Values estimated by a neural network for real and hypothetical materials:

[ML-DFT-r2SCAN] La6Th3Zr9B2Mo in P-3m1: interband ε2 (1.25 eV) = 41.2